Surrogate-model predictions

Q: What does estimated HSE06 give for the N_O-N_O pair in monoclinic HfO2 (space group P21/c) (remark: shallow levels aren't counted)?
A: The energy of the +4/+3 transition below the conduction band bottom is 4.41 eV.

Q: What does ML-predicted HSE06 give for substitutional Cr on the C sublattice paired with a K_i interstitial in 4H-SiC (remark: shallow levels aren't counted)?
A: The transition level above valence band (+3/+2) is 0.55 eV.

Task: estimate the ML-predicted HSE06 result for a nearest-neighbor pair of interstitial fluorine and a Zr_Al substitution in θ-Al2O3.
Answer: binding energy associated with Zr_Al(0) + F_i(-1) → Zr_Al–F_i(-1) 0.78 eV

Task: estimate the ML-HSE06 result for interstitial O paired with interstitial O in silicon.
Answer: binding energy evaluated at mid-gap 0.64 eV

Q: What does ML-estimated DFT-HSE06 give for a complex of Be incorporated on the Zr sublattice and the vanadium interstitial in baddeleyite (zirconium dioxide)?
A: The complex binding energy for neutral defects (positive = bound) is 6.76 eV.

Task: estimate the ML-HSE06 result for Mg on Si's site next to interstitial Cu in α-quartz SiO2 (space group P3221).
Answer: association energy for Mg_Si(0) + Cu_i(+1) → Mg_Si–Cu_i(+1) 2.98 eV